Li2N4NpPa (I-4m2, No. 119) was studied in ML-DFT-r2SCAN, where its electron effective mass equals 5.6 m_e.
a-Hf0.69Ge0.16Zr0.15O2 was studied in ML-r2SCAN+rVV10 (remark: a learned potential made the glass), where its density equals 8.08 g/cm³.
Pm-3n Nb3Te (110)/Fm-3m CaF2 (110) was studied in ML-r2SCAN+rVV10 with HSE06 band edges (remark: this method failed a lab check), where its electron barrier equals 2.21 eV.
a-Hf0.65Te0.22Ba0.07Bi0.06O1.9 was studied in ML-r2SCAN+rVV10 (remark: a learned potential made the glass), where its density equals 7.84 g/cm³.
a-Si0.51La0.35Y0.14OxNy (N/(N+O) = 0.06) was studied in an ML model of a learned potential, where its density equals 4.38 g/cm³.
Pm-3m CuAu3 (111) with a P6_3/mmc WS2 (0001) overlayer was studied in ML-r2SCAN+rVV10 (remark: this method failed a lab check), where its work of separation equals 0.64 J/m².
Within ML-GW (G0W0 from r2SCAN), F16Pb3Sn (P2, No. 3) is found to have a predicted band gap of 5.40 eV.
Within ML-BEEF-vdW, on RPBE's structures, MgV7 (111) (I4/mmm, No. 139) is found to have an adsorption energy of H by BEEF-vdW of -0.86 eV.